compound  theory  remark  predicted optical band gap (Tauc) [eV]
amorphous Hf60Si37Zr3 oxide  ML-r2SCAN with HSE06's shift  a learned potential made the glass; this method failed a lab check  5.76
amorphous 38.9Al2O3·36.1HfO2·25TiO2  ML-r2SCAN with HSE06's shift  a learned potential made the glass; this method failed a lab check  4.36
amorphous C66Y34 oxide  ML-r2SCAN with HSE06's shift  a learned potential made the glass; this method failed a lab check  6.19
a-Al0.8Te0.2O1.105N0.33  ML-r2SCAN with HSE06's shift  a learned potential made the glass; this method failed a lab check  3.81
amorphous 48.1La2O3·51.9PbO  ML-r2SCAN with HSE06's shift  a learned potential made the glass; this method failed a lab check  2.86
amorphous Ge28As37Se21Te14  ML-r2SCAN with HSE06's shift  a learned potential made the glass; this method failed a lab check  0.77
amorphous 56.5HfO2·30.5ZrO2·13La2O3  ML-r2SCAN with HSE06's shift  a learned potential made the glass; this method failed a lab check  5.32
amorphous Fe64Si36 oxynitride with 48% N  ML-r2SCAN with HSE06's shift  a learned potential made the glass; this method failed a lab check  3.38